Machine-learning estimates, not calculations

P6322 Ni3N(10-11) on P63/mmc BaNiO3(10-10) by ML-r2SCAN+rVV10 (remark: this method failed a lab check: work of separation) => ideal work of separation 1.62 J/m²